Values estimated by a neural network for real and hypothetical materials (not calculations).

Compound & Space group & Case & Theory & Remark & Result \\
\hline
Li$_6$C$_3$I$_2$ & Pbca & - & ML-r²SCAN & - & isotropic average of the lattice thermal conductivity tensor at 300 K without isotopic disorder (phonon Boltzmann equation, r2SCAN meta-GGA) 1.01 W m⁻¹ K⁻¹ \\
LaYGa2O6 & I41 & Ga vacancy, in the growth that favours it most & ML-r2SCAN with HSE06 band edges & further charges may be stable & defect formation energy at mid-gap 1.85 eV \\
ZnTe(110) with a Pt$_2$Ga$_3$ overlayer & - & - & ML-r²SCAN & - & interfacial energy γ 0.85 J/m^2 \\
AgOF$_6$(001) slab & P-1 & - & ML-r²SCAN & - & ionisation energy 8.88 eV \\
MgPrAs(112) slab & I4/mmm & - & ML-RPBE & - & RPBE ΔE$_{ads}$(*N) -0.68 eV \\
amorphous Ta40Mg27Al19Ag14 oxide & - & - & ML-r²SCAN & a learned potential made the glass & static relative permittivity ε$_r$ 14.8 \\
CuSmTeS(001) slab & Pbca & from the bulk band edges & ML-r2SCAN+rVV10 & 4f levels left out & ionisation energy 5.09 eV \\
NaTa$_x$Sb$_{1-x}$O$_3$ (x = 0.25)/KTaO$_3$ on a (001) BaSnO$_3$ substrate & - & - & an ML model of a dielectric-dependent hybrid with spin–orbit coupling & this method failed a lab check & conduction band offset (KTaO$_3$ relative to NaTa$_{0.25}$Sb$_{0.75}$O$_3$) 0.67 eV \\
a-SiO$_2$–Al$_2$O$_3$–La$_2$O$_3$ (72.6 mol% SiO$_2$, 15.3 mol% Al$_2$O$_3$, 12.1 mol% La$_2$O$_3$) & - & - & ML-r²SCAN & a learned potential made the glass & formation energy per atom -3.13 eV per atom \\
Y2Ta2GeAs & P4mm & - & ML-r²SCAN & - & plasma energy 3.38 eV \\
amorphous Ga75Ce25 oxide & - & - & ML-HSE06 & a learned potential made the glass & predicted E$_g$ (with band tails) 3.90 eV \\
Zr$_8$GeTi$_7$O$_{32}$ & I-4 & - & ML-PBE0 & - & predicted band gap 5.67 eV \\
WPtSnCu$_3$O$_{10}$ & I4$_1$md & - & ML-r2SCAN, quasi-harmonic to first order & - & α$_V$/3 at 300 K (r2SCAN) 5.3 ppm/K \\
HfVAsPtO$_6$ & C2/c & - & ML-r²SCAN & - & m$_h$ 3.5 m0 \\
MoHf$_8$N$_7$ & P4$_3$32 & - & ML-r²SCAN & without LO-TO splitting & highest Γ-point phonon frequency 585 cm^-1 \\
amorphous Si52Y41Al7 oxynitride with 31% N & - & - & an ML model of a learned potential & - & mass per unit volume 3.88 g/cc \\